Please note that all values here are machine-learned estimates of the indicated method's results, not actual calculations or measurements. Some random noise has been added.

System: Os(0001) on NiGe(111) with aluminum impurities at 1.1e15 cm⁻² trapped beneath the film (remark: not checked against measurements); functional: ML-r2SCAN; relaxed work of separation (cost per unit area of detaching the film, with the impurity on the more favourable face): 2.0 J m⁻².
Checked the ML-HSE06 binding energy of the complex (neutral pair from neutral constituents, positive if bound) for H on O's site next to interstitial Pt in α-quartz SiO2 (P3221) and got 5.43 eV.
Q: What is the ML-HSE06 pair binding energy for neutral defects (isolated defects minus complex) for a zinc–iron defect pair (Zn_{Ge}–Feᵢ) in α-germanium? A: 1.50 eV.
Turning to beryllium on the Mo sublattice as a nearest neighbour of the nickel adatom in MoS$_{2}$ monolayer (remark: all defects neutral), the ML-HSE06 defect-defect binding energy amounts to 3.0 eV.
The predicted relaxed interfacial work of separation for the TiN(001)/Si$_{2}$N$_{2}$O(110) junction incorporating 7.9e14 atoms/cm² of carbon (remark: not checked against measurements), using ML-r2SCAN, is about 0.7 J m⁻².
This section concerns the CrGe (FeSi type)/Si(111) interface with carbon at a site normally held by Si (remark: an idealized interface), whose interfacial segregation energy in ML-r2SCAN is -0.41 eV.
Here the E_bind for neutral defects (positive means attraction) for the oxygen–silicon complex (O(i)–Si(N)) in alpha-GaN is given by ML-HSE06 as about 2.7 eV.
Turning to Nb(110) in contact with NaCl(110) across an interface containing a sheet density of 6.1e14 fluorine atoms per cm² (remark: not checked against measurements), the ML-r2SCAN work of adhesion (energy per area to part the interface into relaxed surfaces, leaving the impurity where the energy is lower) amounts to 0.5 J m⁻².
